Estimated by a model fitted to DFT

ZrSiO4 (I41/amd), Hf on Zr's site next to Zn on Si's site / ML-predicted HSE06 (remark: shallow levels aren't counted) / transition level above valence band (+1/0) 0.48 eV
4H-silicon carbide, Sc_C–Fᵢ center / estimated HSE06 (remark: shallow levels aren't counted) / transition level above valence band (+2/+1) 0.76 eV
m-hafnium oxide, O_Hf–P_O center / ML-HSE06 (remark: shallow levels aren't counted) / transition level above valence band (+3/+1) 2.63 eV
sapphire (alumina), Ga_Al–Kᵢ center / surrogate HSE06 (remark: shallow levels aren't counted) / transition level above valence band (+1/-1) 6.71 eV
quartz (silica) (P3₂21), As_Si–Naᵢ center / ML-predicted HSE06 (remark: shallow levels aren't counted) / transition level above valence band (+2/+1) 2.86 eV
cubic scandium oxide (Ia3̄), Nb_Sc–W_Sc center / ML-predicted HSE06 (remark: shallow levels aren't counted) / transition level above valence band (-1/-2) 5.34 eV
hexagonal lanthanum oxide, Mo_La–P_O center / estimated HSE06 (remark: shallow levels aren't counted) / transition level above valence band (0/-1) 4.06 eV
diamond cubic silicon, Mn_Si–N_Si center / estimated HSE06 (remark: shallow levels aren't counted) / transition level above valence band (+1/0) 0.09 eV
beta-silicon nitride (P6₃/m), N_Si–O_N center / estimated HSE06 (remark: shallow levels aren't counted) / transition level above valence band (-3/-4) 4.79 eV
2H-WSe2 (P63/mmc), Cu on W's site next to Nb on W's site / estimated HSE06 (remark: shallow levels aren't counted) / transition level above valence band (0/-1) 0.41 eV
zinc-blende Si₀.₅Ge₀.₅ (F4̄3m), V_Ge–Niᵢ center, ordered alloy structure / surrogate HSE06 (remark: shallow levels aren't counted) / transition level above valence band (-1/-2) 0.68 eV
monoclinic ordered Hf₀.₅Zr₀.₅O₂ (Pc), Be_Hf–Hᵢ center, ordered alloy structure / ML-estimated HSE06 (remark: shallow levels aren't counted) / transition level above valence band (+2/+1) 0.62 eV